Estimated by a model fitted to DFT

* hexagonal WC(10-11) with a hexagonal Zr5Al3C(10-10) overlayer: surrogate r2SCAN+rVV10 ideal work of separation 3.8 J m-2
* perovskite LaRhO3(100) with a cubic MgAl2O4(110) overlayer: surrogate r2SCAN+rVV10 ideal work of separation 3.3 J m-2
* tetragonal CuAlS2(110) with an α-SnWO4(010) overlayer: surrogate r2SCAN+rVV10 ideal work of separation 0.5 J m-2
* rhombohedral Ba3Nb2O8(0001) with a rhombohedral B6P(01-12) overlayer: surrogate r2SCAN+rVV10 ideal work of separation 0.5 J m-2
* B2 TiTc(100) with a tetragonal Co2B(110) overlayer: surrogate r2SCAN+rVV10 ideal work of separation 4.8 J m-2
* P63mc MoN(11-20) on Pnma LaBO3(011): surrogate r2SCAN+rVV10 (remark: this method failed a lab check: work of separation) ideal work of separation 1.8 J m-2
* rutile RuO2(100) with an orthorhombic HfSi(001) overlayer: surrogate r2SCAN+rVV10 ideal work of separation 3.9 J m-2
* monoclinic LaTaO4(001) with a tetragonal CuAlS2(101) overlayer: surrogate r2SCAN+rVV10 ideal work of separation 0.9 J m-2
* hexagonal BN(0001) with a rhombohedral LiRhO2(10-14) overlayer: surrogate r2SCAN+rVV10 ideal work of separation 0.7 J m-2
* orthorhombic BaZnF4(010) with a cubic Mo3Si(110) overlayer: surrogate r2SCAN+rVV10 (remark: this method failed a lab check: work of separation) ideal work of separation 0.8 J m-2
* Ti(0001) on Ca-ended CaTiO3(010) (orthorhombic perovskite structure): surrogate r2SCAN+rVV10 (remark: this method failed a lab check: a work of adhesion's change between two substrates) ideal work of separation 1.9 J m-2
* tetragonal Hf3Ge2(100) with an orthorhombic Ni2Ge(100) overlayer: surrogate r2SCAN+rVV10 ideal work of separation 4.2 J m-2
* hexagonal Ti2AlC(0001) with an orthorhombic SrSn(001) overlayer: surrogate r2SCAN+rVV10 ideal work of separation 2.1 J m-2
* P4/nmm LaOBr(001) on R-3m CuRhO2(01-12): surrogate r2SCAN+rVV10 ideal work of separation 0.6 J m-2
* cubic FeSi(110) with an orthorhombic Cu2SnTe3(010) overlayer: surrogate r2SCAN+rVV10 (remark: this method failed a lab check: work of separation) ideal work of separation 2 J m-2
* Pm-3m ZrIr3(100) on Fm-3m YN(100): surrogate r2SCAN+rVV10 (remark: this method failed a lab check: work of separation) ideal work of separation 2.5 J m-2
* C15 YNi2(111) with a tetragonal WSi2(101) overlayer: surrogate r2SCAN+rVV10 ideal work of separation 3.8 J m-2
* defect chalcopyrite ZnAl2Te4(100) with a kesterite Cu2ZnGeTe4(100) overlayer: surrogate r2SCAN+rVV10 ideal work of separation 1.7 J m-2
* β-Mo2N(001) with a hexagonal Tc(10-11) overlayer: surrogate r2SCAN+rVV10 ideal work of separation 4.4 J m-2
* P-6m2 WN(10-10) on Fm-3m SrO(100): surrogate r2SCAN+rVV10 (remark: this method failed a lab check: work of separation) ideal work of separation 0.8 J m-2
* α-V3S(110) with a tetragonal Zr9S2(001) overlayer: surrogate r2SCAN+rVV10 ideal work of separation 3.3 J m-2
* cubic NiMnSb(111) with an A15 Nb3Te(100) overlayer: surrogate r2SCAN+rVV10 ideal work of separation 3.4 J m-2
* hexagonal WC(10-10) with a hexagonal NbB2(10-11) overlayer: surrogate r2SCAN+rVV10 ideal work of separation 3.6 J m-2
* P-3m1 CaZn2P2(10-11) on P-421m BaTe3(001): surrogate r2SCAN+rVV10 ideal work of separation 0.3 J m-2